According to ML-r2SCAN meta-GGA, La₇Hf₄Si₄Ag₁₅ in Pmmn has a reflectance (633 nm) of 54 %.
At the ML-r2SCAN meta-GGA level, CaYPtZn in Amm2 shows a reflectance (633 nm) of 64 %.